| Crystal | Symmetry | Case | Method | Remark | Result |
|---|---|---|---|---|---|
| C8H6N2 | P212121 | (0 1 0) slab, from the bulk band edges | ML-r2SCAN | - | ionization potential 5.79 eV |
| SrAlSbO | P63mc | - | ML-r2SCAN | - | static dielectric constant 11.8 |
| CdTe (100) covered by ScSb (100) | - | - | ML-r²SCAN+rVV10 | this method failed a lab check | work of separation 0.58 J/m² |
| crystalline IrMo on amorphous ZrO2 with 7 O/nm² between them | - | - | ML-r2SCAN | a learned potential made the glass | unrelaxed work of separation 2.79 J/m² |
| CaNi2Sb4 | I4/mmm | - | ML-r2SCAN | - | plasma frequency 4.24 eV |
| BiAlTeO6 | P-31c | at 300 K | ML-r2SCAN | - | isotopically pure lattice thermal conductivity 6.4 W/(m K) |
| melilite-type Y2Be2GeO7 | - | (1 0 0) slab | ML-r2SCAN | - | surface energy 1.33 J/m² |
| amorphous Si40Ta34Ti26 oxide | - | - | ML-r²SCAN+rVV10 | a learned potential made the glass | Young's modulus 77 GPa |
| InGeSb | Pnma | (3 0 2) slab | ML-r²SCAN+rVV10 | - | work function 4.40 eV |
| NaCaNdF6 | P3 | at 300 K | ML-r2SCAN | - | isotopically pure lattice thermal conductivity 2.39 W/(m K) |
| Sm3MnGaS7 | P63 | - | ML-r2SCAN | - | hole mass 2.57 m_e |
| Zn3MnO4 | I-42m | - | ML-r²SCAN+U | - | formation energy -1.75 eV per atom |
| Fe2Ge | Immm | V_Fe[0], Fe-rich | ML-r2SCAN | - | formation energy 0.55 eV |
| PbGeO3/PbTiO3 heterostructure grown on SrTiO3(001) | - | - | an ML model of a dielectric-dependent hybrid+SOC | this method failed a lab check | hole barrier from the first layer into the second -0.36 eV |
| amorphous Sn55Li27W18 oxide | - | - | ML-r²SCAN+rVV10 | a learned potential made the glass | density 6.01 g/cm³ |
| CoSi2 (110) contact to monolayer GaTe | - | - | ML-r²SCAN+rVV10 with HSE06 band edges | this method failed a lab check | electron barrier 0.64 eV |
| SrAu5Si | P4/mmm | (1 0 0) slab | ML-r2SCAN | - | work function 4.10 eV |
| C2/m BaBiO3(10-1) on F-43m GaAs(110) | - | - | ML-r²SCAN+rVV10 with HSE06 band edges | - | valence offset (film less substrate) -0.38 eV |
| Sc4FeTc9SnRu3 | P-1 | - | ML-r2SCAN | - | formation energy -0.24 eV per atom |
| W0.68Ti0.32Ox glass | - | - | ML-r²SCAN+rVV10 | a learned potential made the glass | density 5.06 g/cm³ |
| SnInBiOx glass (Sn:In:Bi = 76:15:9) | - | - | ML-r²SCAN+rVV10 | a learned potential made the glass | Young's modulus 117 GPa |
| Cu2SiS3 (010) deposited on CuBSe2 (101) | - | - | ML-r²SCAN+rVV10 with HSE06 band edges | - | valence offset (film less substrate) -0.37 eV |
| CaTi2Al20 | Fd-3m | V_Ca[0], Ca-rich | ML-r2SCAN | - | formation energy 2.05 eV |
| Al0.3125Ga0.6875As/In0.0625Al0.1875Ga0.75As0.875Sb0.125 heterostructure grown on GaAs0.7P0.3(110) | - | - | ML-HSE06+SOC | this method failed a lab check | electron barrier from the first layer into the second -0.18 eV |